# A fitted model's guesses for real and hypothetical materials (not simulated directly)

Crystal	Space group	Theory	Result
Sr5TeSe3S	P1	ML-r²SCAN	ε∞ (r2SCAN) 4.8
GaVSi22O48	P-1	ML-HSE	ion-clamped dielectric constant 2.4
BiNb3O9	C2/m	ML-r²SCAN	ε∞ (r2SCAN) 5.9
La2CoMnO6	P21/c	ML-HSE	ion-clamped dielectric constant 5.9
BaCa2In3N3O3	Fmm2	ML-r²SCAN	ε∞ (r2SCAN) 5.7
Ba2Mn3CdS6	Pnma	ML-r²SCAN	ε∞ (r2SCAN) 5.7
zinc orthogermanate	Amm2	ML-HSE	ion-clamped dielectric constant 3.3
V3O3(PO4)	R3m	ML-HSE	ion-clamped dielectric constant 4.0
La2W3O12	P-1	ML-r²SCAN	ion-clamped dielectric constant 3.9
Ga7AlP8	F-43m	ML-r2SCAN and r2SCAN+rVV10	ion-clamped dielectric constant 9
PrP5O14	P21/c	ML-r²SCAN	ε∞ (r2SCAN) 2.6
LuSbO4	I41md	ML-HSE	ion-clamped dielectric constant 3.8
Ca2OClF	P4mm	ML-HSE	ion-clamped dielectric constant 2.6
LiCa3SbO6	R-3c	ML-HSE	ion-clamped dielectric constant 3.3
LiCuMg3S4	Pmm2	ML-r²SCAN	ion-clamped dielectric constant 4.6
NiZrO3	R3c	ML-HSE	ion-clamped dielectric constant 4.5